Estimates, from a fitted model

Columns: ML-estimated band gap energy [eV]; ML-estimated static dielectric constant
MnO0.3Br1.7: 3.82 7.8
ZnSc2O4: 5.06 13.3
Ba6Lu4Fe3H9O21: 2.63 16.8
Hg4P2I3: 1.76 15.1
Hf0.9O0.1S2: 2.00 18.9
Pr5O4(TeO3)2Br3: 3.63 13.4
P2_1/c KBiP2O7: 3.94 13.5
HoBrO: 5.61 12.8